| crystal | symmetry | method | result |
|---|---|---|---|
| FeCoVO<sub>6</sub> | P312 | ML-r2SCAN+U | splitting between the top valence band and the next same-spin band 0.07 eV |
| Ba3Ra6Te9Se | P1 | ML-r2SCAN+rVV10 shifted to the HSE06 gap | optical absorption edge at 1 μm⁻¹ (direct transitions only) 2.4 eV |
| KInCl<sub>4</sub> | R3c | ML-r2SCAN+rVV10 shifted to the HSE06 gap | optical absorption edge at 1 μm⁻¹ (direct transitions only) 5.2 eV |
| FeRhO3 | P63/mmc | ML-r²SCAN | predicted dE_g^dir/d ln V -0.2 eV |
| YScFe<sub>4</sub> | F-43m | ML-r²SCAN | unscreened free-carrier plasma energy ħω_p 3.4 eV |
| Nb<sub>2</sub>MoO<sub>6</sub> | Pbcn | ML-r²SCAN | elastic stiffness C33 309 GPa |
| Cr(110) deposited on ZnWO<sub>4</sub>(010) | - | ML-r2SCAN+rVV10 | interface spacing 1.4 Å |
| Sc<sub>4</sub>MgNi<sub>5</sub> | P4/mmm | ML-r²SCAN | v<sub>t</sub> 3.0 km s⁻¹ |
| Y2Pd2Cu | P4/mbm | ML-r²SCAN | formation energy with SOC -0.7 eV per atom |
| CaFe2O4-type SrY<sub>2</sub>O<sub>4</sub> | - | ML-r²SCAN | lattice vibrational free energy at 100 K 52 meV atom⁻¹ |
| Zn<sub>2</sub>SiS<sub>2</sub> | Cm | ML-r²SCAN | valence-band separation E<sub>v1</sub> − E<sub>v2</sub> 1.21 eV |
| HgInPTe | R3m | ML-r2SCAN+rVV10 | elastic stiffness C44 20 GPa |